Estimated by a model fitted to DFT

Within surrogate r2SCAN+rVV10, YCu5(0001)/SrHg(111) is found to have a work per unit area to separate the interface into two free surfaces of 2.02 J m-2. Within surrogate r2SCAN+rVV10, ScTe(10-11)/Cr(100) is found to have a work per unit area to separate the interface into two free surfaces of 2.03 J m-2.